Estimates for ideal, clean interfaces

P63/mmc BN(0001) covered by P6/mmm TiB2(10-11) | surrogate r2SCAN+rVV10 (remark: this method failed a lab check: work of separation) | W_sep: 0.38 J m-2
Ia-3 AgSbF6(100) covered by Fm-3m NdTe(100) | surrogate r2SCAN+rVV10 (remark: this method failed a lab check: work of separation) | W_sep: 2.57 J m-2
F-43m LiAlSi(110) covered by Fm-3m BaF2(110) | surrogate r2SCAN+rVV10 | W_sep: 0.97 J m-2
P2/c ZnWO4(010) covered by P3221 SiO2(10-11) | surrogate r2SCAN+rVV10 | W_sep: 1.79 J m-2
Fm-3m Rh2P(110) covered by Fm-3m TiC(100) | surrogate r2SCAN+rVV10 | W_sep: 2.69 J m-2
Fm-3m Pd(100) on I-42m Cu2CdGeSe4(001) | surrogate r2SCAN+rVV10 (remark: this method failed a lab check: work of separation) | W_sep: 1.74 J m-2
Pm-3m CsPbCl3(100) covered by Pm-3m TaIr3(100) | surrogate r2SCAN+rVV10 (remark: this method failed a lab check: work of separation) | W_sep: 1.66 J m-2
P42/mnm CoF2(101) on I-42d CaGeN2(101) | surrogate r2SCAN+rVV10 | W_sep: 1.73 J m-2
Pm-3m MgPd(110) covered by P6/mmm La10Si8O3(10-10) | surrogate r2SCAN+rVV10 | W_sep: 1.97 J m-2
Pm-3m Ba3SnO(110) covered by Pm-3m YMg(100) | surrogate r2SCAN+rVV10 | W_sep: 0.86 J m-2
P4/mbm Hf3Ge2(110) covered by P-6m2 MoP(0001) | surrogate r2SCAN+rVV10 | W_sep: 4.53 J m-2
Fm-3m AcH2(111) on P-6m2 LiPd(10-10) | surrogate r2SCAN+rVV10 | W_sep: 2.28 J m-2
Pm-3m HoRh(110) on Fm-3m Pd(111) | surrogate r2SCAN+rVV10 | W_sep: 3.84 J m-2
Fm-3m LaSb(100) on P42/mnm TiO2(100) | surrogate r2SCAN+rVV10 (remark: this method failed a lab check: work of separation) | W_sep: 1.07 J m-2
I4/mmm Pt2Si(100) on Im-3m Fe(100) | surrogate r2SCAN+rVV10 | W_sep: 3.6 J m-2
Pm-3m VRh3(110) covered by I41md TaAs(103) | surrogate r2SCAN+rVV10 | W_sep: 3.51 J m-2
P63/mmc ZrNi3(10-11) covered by Fm-3m Cu(111) | surrogate r2SCAN+rVV10 | W_sep: 3.73 J m-2
R-3c TeO3(01-12) covered by P63/mmc Zn(10-10) | surrogate r2SCAN+rVV10 (remark: this method failed a lab check: work of separation) | W_sep: 3.33 J m-2
Pm-3m HoRh(110) on P42/mnm MoO2(001) | surrogate r2SCAN+rVV10 | W_sep: 3.01 J m-2
P-3m1 SrZn2P2(10-11) covered by P4mm PbTiO3(100) | surrogate r2SCAN+rVV10 | W_sep: 1.2 J m-2
P6422 TaSi2(0001) on Pm-3m FeNi3(100) | surrogate r2SCAN+rVV10 | W_sep: 5.48 J m-2
Fd-3m NdPt2(110) on Pm-3m LaMg(110) | surrogate r2SCAN+rVV10 | W_sep: 2.77 J m-2
I222 Ag2BaSnS4(100) covered by Pm-3m HoHg(110) | surrogate r2SCAN+rVV10 (remark: this method failed a lab check: work of separation) | W_sep: 1.86 J m-2
Pm-3n Nb3Au(110) on C2/c Ta6S(10-1) | surrogate r2SCAN+rVV10 | W_sep: 5.03 J m-2
F-43m ScPtSb(110) covered by P63/mmc La(0001) | surrogate r2SCAN+rVV10 (remark: this method failed a lab check: work of separation) | W_sep: 2.31 J m-2
P-1 Mg2V2O7(001) covered by P63/mmc BaAgSb(10-10) | surrogate r2SCAN+rVV10 | W_sep: 0.67 J m-2
P63/mmc TaS2(0001) on Pnma ThSe2(101) | surrogate r2SCAN+rVV10 (remark: this method failed a lab check: work of separation) | W_sep: 0.29 J m-2
I4/mmm Bi2O2Se(103) on Fm-3m Li2S(110) | surrogate r2SCAN+rVV10 | W_sep: 0.67 J m-2
C2/m NbTe2(20-1) covered by Pm-3m TbMg(100) | surrogate r2SCAN+rVV10 | W_sep: 2.2 J m-2
Sc(0001) bonded to Re-ended ReB2(0001) | surrogate r2SCAN+rVV10 (remark: this method has passed no lab check, and failed one on pairs that react) | W_sep: 4.47 J m-2
P63/mmc Ti2InN(0001) covered by P63/mmc Sr(0001) | surrogate r2SCAN+rVV10 | W_sep: 2.06 J m-2
Im-3m Mo(100) covered by Pm-3m Ti3AlC(100) | surrogate r2SCAN+rVV10 | W_sep: 4.48 J m-2